Estimates for ideal, clean interfaces

{"formula": "Fm-3m Cs2TeCl6(111) on Fm-3m CdF2(111)", "xc": "ML-predicted r2SCAN+rVV10", "work of separation [J/m²]": 0.3}
{"formula": "film of HoAs (100) (Fm-3m) on Mo3Te4 (11-20) (R-3)", "xc": "ML-predicted r2SCAN+rVV10", "work of separation [J/m²]": 0.6}
{"formula": "film of YSi2 (001) (I41/amd) on Ho (10-10) (P63/mmc)", "xc": "ML-predicted r2SCAN+rVV10", "work of separation [J/m²]": 3}
{"formula": "P21/m MoTe2(001) on I4/mcm Ta2B(211)", "xc": "ML-predicted r2SCAN+rVV10", "work of separation [J/m²]": 1.5}
{"formula": "film of Pt2B (0001) (P63/mmc) on ErMg (111) (Pm-3m)", "xc": "ML-predicted r2SCAN+rVV10", "work of separation [J/m²]": 3.9}
{"formula": "film of GaN (10-10) (P63mc) on CaPtO3 (001) (Cmcm)", "xc": "ML-predicted r2SCAN+rVV10", "work of separation [J/m²]": 1.9}
{"formula": "film of MgAl2C2 (0001) (P-3m1) on PrOI (001) (P4/nmm)", "xc": "ML-predicted r2SCAN+rVV10", "work of separation [J/m²]": 0.3}
{"formula": "film of Cu (110) (Fm-3m) on K2PtCl6 (111) (Fm-3m)", "xc": "ML-predicted r2SCAN+rVV10", "remark": "this method failed a lab check: work of separation", "work of separation [J/m²]": 1}